Zn3TeS2 (Cc), Au on Zn's site
functional: ML-HSE
remark: further charges may be stable
charge-state transition level (0/+) under the CBM: 2.34 eV

Ga$_{2}$SiS (I$\bar{4}$2d), Ta dopant on a Ga site
functional: ML-HSE
remark: further charges may be stable
charge-state transition level (0/+) under the CBM: 1.08 eV

GeTcS$_{4}$ (Amm2), interstitial Tc
functional: ML-HSE
remark: further charges may be stable
charge-state transition level (0/+) under the CBM: 0.43 eV

Ga4SiS8 (C2/m), interstitial Si
functional: ML-HSE
remark: further charges may be stable
charge-state transition level (0/+) under the CBM: 0.86 eV

V$_{4}$Ag$_{2}$O$_{11}$ (C2/m), H in an interstitial position
functional: ML-r2SCAN with HSE06 band edges
remark: further charges may be stable
charge-state transition level (0/+) under the CBM: 0.31 eV

Zn$_{4}$CdSe$_{4}$S (Imm2), Al dopant on a Zn site
functional: ML-r2SCAN with HSE06 band edges
remark: further charges may be stable
charge-state transition level (0/+) under the CBM: 0.02 eV

Al6Ge5 (R-3c), Sb on Ge's site
functional: ML-r2SCAN with HSE06 band edges
remark: further charges may be stable
charge-state transition level (0/+) under the CBM: 0.00 eV

Al$_{2}$SrBa$_{2}$P$_{4}$ (C2/m), vanadium dopant on an Al site
functional: ML-r2SCAN+rVV10 with HSE06 band edges
remark: further charges may be stable
charge-state transition level (0/+) under the CBM: 0.76 eV

Mg$_{2}$YLiS$_{4}$ (P2/m), Hf dopant on an Y site
functional: ML-r2SCAN with HSE06 band edges
remark: further charges may be stable
charge-state transition level (0/+) under the CBM: 0.24 eV

Bi$_{2}$AsS$_{2}$ (C2/m), Br dopant on a S site
functional: ML-DD-RSH-CAM
remark: further charges may be stable
charge-state transition level (0/+) under the CBM: 0.00 eV

Cd3ZnS4 (P-43m), Pr on Cd's site
functional: ML-r2SCAN with HSE06 band edges
remark: further charges may be stable; 4f levels left out
charge-state transition level (0/+) under the CBM: 0.03 eV

UPa$_{3}$Rb$_{4}$O$_{12}$ (Im$\bar{3}$m), As dopant on an O site
functional: ML-HSE
remark: further charges may be stable
charge-state transition level (0/+) under the CBM: 2.04 eV

GaAl7O12 (R-3), Dy on Ga's site
functional: ML-r2SCAN with HSE06 band edges
remark: further charges may be stable; 4f levels left out
charge-state transition level (0/+) under the CBM: 6.40 eV

Al$_{2}$K$_{2}$SeTe$_{3}$ (C2), Te-on-Al antisite
functional: ML-r2SCAN with HSE06 band edges
remark: further charges may be stable
charge-state transition level (0/+) under the CBM: 2.04 eV

Al$_{7}$InN$_{8}$ (Cm), Sm dopant on an In site
functional: ML-HSE
remark: further charges may be stable; 4f levels left out
charge-state transition level (0/+) under the CBM: 4.11 eV

Al$_{3}$GaAs$_{4}$ (Pmn2$_{1}$), Te dopant on an As site
functional: ML-DD-RSH-CAM
remark: further charges may be stable
charge-state transition level (0/+) under the CBM: 0.03 eV

WV$_{2}$CaSr$_{4}$O$_{13}$ (R$\bar{3}$), interstitial O
functional: ML-HSE
remark: further charges may be stable
charge-state transition level (0/+) under the CBM: 2.77 eV

ZrTe2O8 (C2/c), interstitial Zr
functional: ML-DD-RSH-CAM
remark: further charges may be stable
charge-state transition level (0/+) under the CBM: 1.30 eV

In$_{7}$GeIrO$_{8}$ (F$\bar{4}$3m), Cl dopant on an O site
functional: ML-HSE
remark: further charges may be stable
charge-state transition level (0/+) under the CBM: 0.00 eV

Ba4KAuO6 (Cmcm), Au vacancy
functional: ML-r2SCAN with HSE06 band edges
remark: further charges may be stable
charge-state transition level (0/+) under the CBM: 2.63 eV

CdCaTe$_{2}$ (R3m), Cd-on-Te antisite
functional: ML-HSE
remark: further charges may be stable
charge-state transition level (0/+) under the CBM: 0.94 eV

Be$_{2}$CaN$_{2}$ (P$\bar{3}$m1), Be-on-Ca antisite
functional: ML-r2SCAN with HSE06 band edges
remark: further charges may be stable
charge-state transition level (0/+) under the CBM: 3.38 eV

Ba$_{2}$OSe (P4/nmm), O-on-Se antisite
functional: ML-r2SCAN+rVV10 with HSE06 band edges
remark: further charges may be stable
charge-state transition level (0/+) under the CBM: 2.45 eV

WPr$_{2}$O$_{6}$ (P2$_{1}$2$_{1}$2$_{1}$), interstitial Pr
functional: ML-r2SCAN with HSE06 band edges
remark: further charges may be stable; 4f levels left out
charge-state transition level (0/+) under the CBM: 0.86 eV

Co$_{3}$MgCe$_{6}$CaSe$_{14}$ (Cm), Cu in an interstitial position
functional: ML-DD-RSH-CAM
remark: further charges may be stable
charge-state transition level (0/+) under the CBM: 0.36 eV

MnGeS$_{3}$ (C2/m), Mn-on-Ge antisite
functional: ML-HSE
remark: further charges may be stable
charge-state transition level (0/+) under the CBM: 2.00 eV

Ga$_{7}$InN$_{8}$ (Cm), Sn dopant on an In site
functional: ML-HSE
remark: further charges may be stable
charge-state transition level (0/+) under the CBM: 0.00 eV

LiBeP (P4/nmm), P on Be's site
functional: ML-DD-RSH-CAM
remark: further charges may be stable
charge-state transition level (0/+) under the CBM: 0.88 eV

GaP (F$\bar{4}$3m), interstitial Ga
functional: ML-r2SCAN with HSE06 band edges
remark: further charges may be stable
charge-state transition level (0/+) under the CBM: 0.02 eV

Zn$_{2}$SrN$_{2}$ (I4/mcm), Se dopant on a N site
functional: ML-r2SCAN with HSE06 band edges
remark: further charges may be stable
charge-state transition level (0/+) under the CBM: 0.01 eV

HfK$_{2}$Si$_{2}$O$_{7}$ (P$\bar{1}$), Hf-on-Si antisite
functional: ML-DD-RSH-CAM
remark: further charges may be stable
charge-state transition level (0/+) under the CBM: 6.09 eV

Sc2S3 (Fddd), I on S's site
functional: ML-DD-RSH-CAM
remark: further charges may be stable
charge-state transition level (0/+) under the CBM: 0.04 eV